Values estimated by a neural network for possibly hypothetical materials.

ML-r2SCAN meta-GGA predicts that tetragonal BaGa₅Fe₁₄Ir (118) (I4/mmm) has a surface formation energy of 1.57 J m⁻².
ML-r2SCAN meta-GGA predicts that the (331) surface of FeTa4W (F-43m) has a surface formation energy of 2.95 J m⁻².
ML-r2SCAN meta-GGA predicts that the (10-12) surface of ZrScAs2 (P63mc) has a surface formation energy of 1.28 J m⁻².
ML-r2SCAN meta-GGA predicts that the (101) surface of Sr2Cu3VS6 (P1) has a surface formation energy of 0.37 J m⁻².
ML-r²SCAN+rVV10 gives 413 MAX phase Ti₄AlN₃ (101̄0) a surface formation energy of 2.18 J m⁻².
ML-r2SCAN meta-GGA predicts that the (010) surface of HfZn11TePt2Rh11 (Immm) has a surface formation energy of 1.57 J m⁻².
ML-r2SCAN meta-GGA predicts that orthorhombic Y₆BiP₄ (113) (Cmcm) has a surface formation energy of 1.00 J m⁻².
ML-r2SCAN meta-GGA gives monoclinic PrGa₆Bi₁₅Se₃O₃₉ (101̄) (Pm) a surface formation energy of 0.62 J m⁻².